formula	symmetry	method	predicted energy band gap [eV]
SnBS3	P21/c, No. 14	ML-hybrid DFT (HSE06)	2.27